These calculated values have been blurred a little, so none is exact.

The approximate r2SCAN+rVV10 result for the work of separation of the AlSb(110) (F-43m)/InF3(10-14) (R-3c) interface is about 1.58 J/m².
For the segregation energy (from the interior of In0.5Al0.5As) for As- or P-site Bi at the In0.5Al0.5As-on-InP(001) interface (1.43×10¹⁴ cm⁻²), the approximate HSE06 value is about -0.1 eV.
Note that the approximate r2SCAN+rVV10 with HSE06 band edges conduction offset (film less substrate) for NdScO3(001) (Pnma) grown on SrHfO3(001) (Pnma) (remark: 4f levels left out) is about 0.6 eV.
Note on Mg on Ti's site next to Mg on Ti's site in rutile TiO2 (P42/mnm) (remark: sensitive to the host's soft mode; the host may rearrange around Mg_Ti–Mg_Ti(0); Mg_Ti–Mg_Ti(-4) may not be converged): transition level above valence band (0/-4) with approximate r²SCAN is 0.01 eV.
In this work, the binding energy (positive if they attract) (between neutral defects) for the In-vacancy pair (In_{Sn}–V_{O}) in α-SnO (P4/nmm) at the approximate HSE06 level is about 0.60 eV.
Result for the Ca-Li pair (Ca_{Ga}–Li_{i}) in monoclinic Ga2O3, approximate HSE06 level, binding energy (positive if they attract) (between neutral defects): about 3.9 eV.
The approximate r2SCAN (Ansatz, relaxing) value of the segregation energy per defect for a Σ3(111) grain boundary in Rh with its roomy atom taken out and its tight atom taken out, in a 4-fold cell is about -0.12 eV.
Within approximate HSE06, the binding energy (positive if they attract) (between neutral defects) for the Mg-Sn pair (Mg_{Ga}–Sn_{Ga}) in zinc-blende GaAs (F-43m) comes to 1.66 eV.
For the electron barrier for TaSi2 on BeTe(001) (remark: this method failed a lab check: a barrier's change between two contacts on one III–V crystal; this method failed a lab check: a barrier's change between two nitrides or other such compounds on Si or Ge), the approximate r2SCAN with HSE06 band edges value is 2.2 eV.
